Ca10AgO2(PO4)6 (No. 147) | ML-PBE0 (remark: without LO-TO splitting) | highest phonon wavenumber at q = 0 (without LO–TO splitting): 1171 1/cm